Estimated by a model fitted to DFT

{"formula": "R-3m Y2C(0001) on P42/nmc ZrO2(100)", "xc": "ML-predicted r²SCAN+rVV10", "remark": "this method failed a lab check: work of separation", "separation work [J/m2]": 1.6}
{"formula": "tetragonal molybdenum dioxide (001)/B1 potassium iodide (110) interface", "xc": "ML-predicted r²SCAN+rVV10", "remark": "this method failed a lab check: work of separation", "separation work [J/m2]": 0.5}
{"formula": "monoclinic niobium triselenide (001)/orthorhombic Sr2SnS4 (100) interface", "xc": "ML-predicted r²SCAN+rVV10", "remark": "this method failed a lab check: work of separation", "separation work [J/m2]": 0.4}
{"formula": "body-centered tetragonal indium (110)/orthorhombic AuSn4 (010) interface", "xc": "ML-predicted r²SCAN+rVV10", "separation work [J/m2]": 0.9}
{"formula": "Pnnm PtGe2(110) on I41/amd MoB(001)", "xc": "ML-predicted r²SCAN+rVV10", "separation work [J/m2]": 2.2}
{"formula": "hexagonal zirconium (0001)/orthorhombic silver metagermanate (001) interface", "xc": "ML-predicted r²SCAN+rVV10", "remark": "this method failed a lab check: work of separation", "separation work [J/m2]": 3.9}
{"formula": "hexagonal ruthenium (10-11)/tetragonal manganese aluminum (201) interface", "xc": "ML-predicted r²SCAN+rVV10", "separation work [J/m2]": 4.4}
{"formula": "orthorhombic AuSn4 (110)/tetragonal tungsten monoboride (001) interface", "xc": "ML-predicted r²SCAN+rVV10", "separation work [J/m2]": 1.9}
{"formula": "tetragonal manganese aluminum (001)/tetragonal ditantalum boride (101) interface", "xc": "ML-predicted r²SCAN+rVV10", "separation work [J/m2]": 4.6}
{"formula": "cubic YMg (100)/cubic iridium (100) interface", "xc": "ML-predicted r²SCAN+rVV10", "separation work [J/m2]": 4.9}
{"formula": "cubic thorium mononitride (100)/orthorhombic silver copper sulfide (010) interface", "xc": "ML-predicted r²SCAN+rVV10", "remark": "this method failed a lab check: work of separation", "separation work [J/m2]": 1.8}
{"formula": "P63/mmc Ti3AlC2(0001) on P4mm PbTiO3(100)", "xc": "ML-predicted r²SCAN+rVV10", "remark": "this method failed a lab check: work of separation", "separation work [J/m2]": 3.2}